Estimates, from a fitted model

For each compound: ML-estimated band gap [electron volts]; ML-estimated bulk modulus B [gigapascals]
Fe2MoO6: 1.72, 170
AgYSnSe4: 1.15, 49
Y3MnS6: 2.11, 72
CsLaZnS3: 3.54, 27
GdCoO3: 1.27, 180
Pr8.98La0.02S6O7.5: 3.37, 110
Na2BaTa2Se11: 1.54, 23
TlPPbSe4: 1.61, 22
K2Cr2Hg3S8: 1.77, 26
Na1.62K0.38Nd2Ti3O10: 3.43, 130
BaLiVO4: 3.65, 58
monoclinic CoIn2(SeTe)2 (space group #12): 0.96, 33
RbSrCl3: 7.59, 22
Li0.97Na0.03NiPO4: 5.12, 100
Rb2YPdS4: 1.63, 39
Sr3N0.92O0.054S0.006Sb: 1.14, 52
GaTe8Br4: 1.18, 19
TiSn1.96Ge0.04O4: 1.57, 59
Cd0.99Zn0.01Te: 1.50, 41
Ta2Rb3CuSe12: 1.36, 18
La3InGe0.48Sn0.02S7: 2.55, 59
Na4HgI4.8Br1.2: 3.06, 14
K2Nd2Pb3O10: 2.19, 100
orthorhombic SbSe2NCl6 (space group #71): 2.25, 11
Li3InP2: 1.84, 46
In5Ag10As3S20: 1.78, 43
K2In3CuS6: 2.05, 35
Na2CdSn2S6: 2.61, 24
Zn0.7Cd0.3In2S4: 2.52, 72
BaScAgTe3: 1.10, 39
CoInO3: 1.48, 200
Cd0.3704Zn0.5556In0.066Te1.008: 1.82, 44